Surrogate-model predictions

Within estimated r²SCAN+rVV10, AlWO₄ (201̄) covered by V₂GaC (101̄0) (remark: this method failed a lab check: work of separation) is found to have a work of separation of 1.73 J/m².
Within estimated r²SCAN+rVV10, Ti(0001) on NiGe(011) (MnP structure) (remark: this method has passed no lab check, and failed one on pairs that react) is found to have a work of separation of 3.8 J/m².